# Values estimated by a neural network for known or invented materials (not calculations)

[ML-r²SCAN and r²SCAN+rVV10] monoclinic Ca2TeSe5 in No. 8: refractive index (RI) = 3.6
[ML-r²SCAN, of the electrons alone, at long wavelengths] orthorhombic Pb7B2F20 in No. 44: refractive index (RI) = 1.7
[ML-hybrid DFT (HSE06)] Mg2PN3 in Cmce: refractive index (RI) = 2.0
[ML-DFT (r2SCAN)] cubic PtLaSb in No. 216: refractive index (RI) = 4.4
[ML-hybrid DFT (HSE06)] CuPd(NH3)2(OH)6 in P-1: refractive index (RI) = 1.7
[ML-HSE06, on the structure from r²SCAN, of the electrons alone, at long wavelengths] monoclinic MoTiNiO6 in No. 8: refractive index (RI) = 2.3
[ML-hybrid DFT (HSE06)] monoclinic Mo2Si2O7 in No. 12: refractive index (RI) = 1.9
[ML-DFT (r2SCAN)] rhombohedral Ti2Ba3Cu2O7Br4 in No. 166: refractive index (RI) = 2.2
[ML-r²SCAN, of the electrons alone, at long wavelengths] orthorhombic Nb2Cd2O7 in No. 46: refractive index (RI) = 2.3
[ML-r²SCAN+U and HSE06] orthorhombic CrScZnO4 in No. 74: refractive index (RI) = 2.0
[ML-DFT (r2SCAN)] monoclinic Mo8Bi16K2O51 in No. 15: refractive index (RI) = 2.3
[ML-r²SCAN and HSE06] cubic Nd5Sc3O12 in No. 217: refractive index (RI) = 2.0
[ML-r²SCAN and r²SCAN+rVV10] InSi4P in Cmcm: refractive index (RI) = 3.5
[ML-hybrid DFT (HSE06)] CaSc4O7 in C2/c: refractive index (RI) = 1.9
[ML-r²SCAN and r²SCAN+rVV10] orthorhombic CuLaSrTe2O in No. 63: refractive index (RI) = 2.7
[ML-DFT (r2SCAN)] C13H11BrN2O in P-1: refractive index (RI) = 1.7